In DyCa2PO6, ML-estimated ionisation potential is 6.7 electron volts.